According to ML-r2SCAN+rVV10, RbSm2CuSe4 [Cmcm] (remark: without LO-TO splitting) has a highest-frequency Γ mode without LO–TO splitting of 208 cm^-1.

According to ML-r2SCAN+rVV10, CH7F5N4Zr [Pnma] (remark: without LO-TO splitting) has a highest-frequency Γ mode without LO–TO splitting of 3705 cm^-1.

According to ML-r2SCAN meta-GGA, Li2ZrSe3 [C2/m] (remark: without LO-TO splitting) has a highest-frequency Γ mode without LO–TO splitting of 301 cm^-1.

At the ML-r2SCAN+rVV10 level, ScAlAs2 [P-4m2] (remark: without LO-TO splitting) shows a highest-frequency Γ mode without LO–TO splitting of 356 cm^-1.